# A fitted model's guesses for real and hypothetical materials (not simulated directly)

NaTa₀.₇₅Nb₀.₂₅O₃/KTaO₃ interface, (001) orientation, at the in-plane lattice constant of NdScO₃ by an ML model of a dielectric-dependent hybrid with spin–orbit coupling (remark: this method failed a lab check) → band offset VBM(NaTa₀.₇₅Nb₀.₂₅O₃) − VBM(KTaO₃) 0.08 eV
PbHf₀.₂₅Sn₀.₇₅O₃/KTa₀.₅Nb₀.₅O₃ interface, (001) orientation, at the in-plane lattice constant of PbHf₀.₂₅Sn₀.₇₅O₃ by an ML model of a dielectric-dependent hybrid with spin–orbit coupling (remark: this method failed a lab check) → band offset VBM(PbHf₀.₂₅Sn₀.₇₅O₃) − VBM(KTa₀.₅Nb₀.₅O₃) 0.40 eV
NaSbO₃/Ba₀.₅Sr₀.₅ZrO₃ interface, (001) orientation, at the in-plane lattice constant of AgTaO₃ by an ML model of a dielectric-dependent hybrid with spin–orbit coupling (remark: this method failed a lab check) → band offset VBM(NaSbO₃) − VBM(Ba₀.₅Sr₀.₅ZrO₃) -0.44 eV
KNbO₃/NaTaO₃ interface, (001) orientation, at the in-plane lattice constant of CaHf₀.₂₅Ti₀.₇₅O₃ by an ML model of a dielectric-dependent hybrid with spin–orbit coupling (remark: this method failed a lab check) → band offset VBM(KNbO₃) − VBM(NaTaO₃) 0.35 eV
β-Al0.25Ga1.75O3/β-Ga2O3 on β-AlIn0.25Ga0.75O3(−201) by an ML model of a dielectric-dependent hybrid with spin–orbit coupling (remark: this method failed a lab check) → band offset VBM(β-Al₀.₂₅Ga₁.₇₅O₃) − VBM(β-Ga₂O₃) -0.03 eV
PbTiO₃/PbHf₀.₂₅Ge₀.₇₅O₃ interface, (001) orientation, at the in-plane lattice constant of LaGaO₃ by an ML model of a dielectric-dependent hybrid with spin–orbit coupling (remark: this method failed a lab check) → band offset VBM(PbTiO₃) − VBM(PbHf₀.₂₅Ge₀.₇₅O₃) 0.36 eV
β-Al₁.₂₅In₀.₅Ga₀.₂₅O₃/β-Al₀.₅In₀.₂₅Ga₁.₂₅O₃ interface, (001) orientation, at the in-plane lattice constant of β-Al₀.₅Ga₁.₅O₃ by an ML model of a dielectric-dependent hybrid with spin–orbit coupling (remark: this method failed a lab check) → band offset VBM(β-Al₁.₂₅In₀.₅Ga₀.₂₅O₃) − VBM(β-Al₀.₅In₀.₂₅Ga₁.₂₅O₃) -0.14 eV
PbSn0.25Ti0.75O3/Ba0.5Sr0.5ZrO3 on La0.5Bi0.5Al0.25In0.75O3(001) by an ML model of a dielectric-dependent hybrid with spin–orbit coupling (remark: this method failed a lab check) → band offset VBM(PbSn₀.₂₅Ti₀.₇₅O₃) − VBM(Ba₀.₅Sr₀.₅ZrO₃) 1.28 eV
β-(Al₀.₁₂₅Ga₀.₈₇₅)₂O₃/β-Al₀.₇₅In₀.₅Ga₀.₇₅O₃ interface, (001) orientation, at the in-plane lattice constant of β-Al₀.₇₅Ga₁.₂₅O₃ by an ML model of a dielectric-dependent hybrid with spin–orbit coupling (remark: this method failed a lab check) → band offset VBM(β-Al₀.₂₅Ga₁.₇₅O₃) − VBM(β-Al₀.₇₅In₀.₅Ga₀.₇₅O₃) -0.20 eV
β-Al₀.₅In₀.₅GaO₃/β-(Al₀.₆₂₅Ga₀.₃₇₅)₂O₃ interface, (2̄01) orientation, at the in-plane lattice constant of β-Al₀.₅In₀.₂₅Ga₁.₂₅O₃ by an ML model of a dielectric-dependent hybrid with spin–orbit coupling (remark: this method failed a lab check) → band offset VBM(β-Al₀.₅In₀.₅GaO₃) − VBM(β-Al₁.₂₅Ga₀.₇₅O₃) 0.64 eV
KNbO₃/NaTaO₃ interface, (001) orientation, at the in-plane lattice constant of Ba₀.₅Pb₀.₅SnO₃ by an ML model of a dielectric-dependent hybrid with spin–orbit coupling (remark: this method failed a lab check) → band offset VBM(KNbO₃) − VBM(NaTaO₃) 0.24 eV
β-(Al₀.₃₇₅Ga₀.₆₂₅)₂O₃/β-AlIn₀.₅Ga₀.₅O₃ interface, (2̄01) orientation, at the in-plane lattice constant of β-Al₀.₅Ga₁.₅O₃ by an ML model of a dielectric-dependent hybrid with spin–orbit coupling (remark: this method failed a lab check) → band offset VBM(β-Al₀.₇₅Ga₁.₂₅O₃) − VBM(β-AlIn₀.₅Ga₀.₅O₃) -0.40 eV
BiScO₃/K₀.₅Na₀.₅SbO₃ interface, (001) orientation, at the in-plane lattice constant of Ba₀.₅Pb₀.₅Zr₀.₂₅Sn₀.₇₅O₃ by an ML model of a dielectric-dependent hybrid with spin–orbit coupling (remark: this method failed a lab check) → band offset VBM(BiScO₃) − VBM(K₀.₅Na₀.₅SbO₃) 0.91 eV
SrHf₀.₅Sn₀.₅O₃/PbZr₀.₅Ti₀.₅O₃ interface, (001) orientation, at the in-plane lattice constant of BaZr₀.₂₅Ge₀.₇₅O₃ by an ML model of a dielectric-dependent hybrid with spin–orbit coupling (remark: this method failed a lab check) → band offset VBM(SrHf₀.₅Sn₀.₅O₃) − VBM(PbZr₀.₅Ti₀.₅O₃) -1.62 eV
KTa0.25Sb0.75O3/SrHf0.5Ge0.5O3 on KTa0.25Sb0.75O3(001) by an ML model of a dielectric-dependent hybrid with spin–orbit coupling (remark: this method failed a lab check) → band offset VBM(KTa₀.₂₅Sb₀.₇₅O₃) − VBM(SrHf₀.₅Ge₀.₅O₃) -0.27 eV
β-Al1.5In0.25Ga0.25O3/β-Al0.75In0.25GaO3 on β-In0.25Ga1.75O3(010) by an ML model of a dielectric-dependent hybrid with spin–orbit coupling (remark: this method failed a lab check) → band offset VBM(β-Al₁.₅In₀.₂₅Ga₀.₂₅O₃) − VBM(β-Al₀.₇₅In₀.₂₅GaO₃) -0.20 eV